amorphous tantalum niobium titanium oxide (Ta0.61Nb0.22Ti0.17O2.415); ML-r2SCAN+rVV10 (remark: a learned potential made the glass); Young's modulus: 89 GPa
TiSbBi(112) surface (P4/nmm); ML-r2SCAN+rVV10; surface energy: 0.81 J/m2
1L PtS2/V(110) interface; ML-r2SCAN+rVV10; unrelaxed work of separation: 5.02 J/m²
tantalum nitride (Ta5N6) (P6_3/mcm), (10-12)-oriented surface; ML-RPBE; adsorption energy of N by RPBE: -1.00 eV
CuAl2(101) contact on LaOS(110), coincidence cell 2; ML-r2SCAN+rVV10 with HSE06 band edges (remark: this method failed a lab check); electron barrier: 1.61 eV
La2Sc2P3 (R-3m); ML-DFT-r2SCAN; phonon-limited resistivity at 300 K: 47 μΩ cm
strontium hafnium nitride (SrHfN2) (Pna2_1), Sr vacancy, in the growth regime where the defect forms most readily; ML-r2SCAN with HSE06 band edges (remark: further charges may be stable); formation energy with Fermi level in mid gap: 3.41 eV
Cd2SnSiP4 (I-4); ML-r2SCAN+rVV10, quasi-harmonic to first order; mean linear thermal expansion at 300 K by r2SCAN: 5.1 10⁻⁶/K
Hf2ZrMn4P4 (Pm); ML-DFT-r2SCAN; shear modulus: 92 GPa
GeIF (P-3m1); ML-r2SCAN, without spin-orbit coupling; mean electron mass: 0.42 m_e
Ba2NaFe2HgO6 (P-1); ML-r2SCAN+U and HSE06; static permittivity: 12.9
Fe-Zr-Sc metallic glass (31 at.% Zr and 15 at.% Sc, balance Fe); ML-DFT-r2SCAN (remark: a learned potential made the glass); density: 6.37 g/cm³
cesium nickel fluoride (Cs2NiF5) (P4/mmm); ML-DFT-HSE06; estimated band gap: 3.68 eV
amorphous SiO2/HfO2 with an oxide layer of U; ML-DFT-r2SCAN (remark: a learned potential made the glass; this method failed a lab check; the HfO2 is largely crystalline); threshold shift: -0.257 V
body-centered cubic molybdenum, isolated Si impurity; ML-DFT-r2SCAN; heat of solution from its element: -0.54 eV
InSb(110) deposited on Na2S(110); ML-r2SCAN+rVV10 (remark: this method failed a lab check); work of separation: 0.51 J/m²